Estimates, from a fitted model

ML-estimated smallest direct gap [electron volts]:
Sr₀.₃Eu₂.₇Sn₂Au₂S₈ (space group #220) = 2.07
sodium dititanate = 4.62
(SiF₄)₂ZnO₂Br₂ = 5.16
PbSe₃ = 0.87
Si₀.₀₅₉Al₀.₀₄₆₃Ge₀.₈₇₉₇Sn₀.₀₁₅ (space group #227) = 0.78
BaPAsO₄ = 4.59
AgC₃N₄H₆I = 4.11
PrMoN₃ = 1.98
HfPF = 1.57
SrSe₃ = 1.65
Ho₂ScAgO₅ = 4.14
Nb₃BrO₇ = 3.05
Ag₉LaTe₆ (space group #87) = 0.90
Ca₃Zr₆N₁₀ = 1.90
AgSb₂I₇ = 1.75
SnRuW = 1.61
K₂.₉₄Na₀.₀₆Ta₃Si₂O₁₃ = 4.80
PbSn6Se10 = 0.85
Sn0.891In0.109Se = 0.79
Ba₀.₄Ca₀.₆TiO₃ = 3.83
Cr₂PdO₄ = 1.65
SrEr₂S₄ (space group #62) = 3.04
CdTe₉.₄In₆Se₀.₆ = 1.23
NaEuAu2I9 = 1.19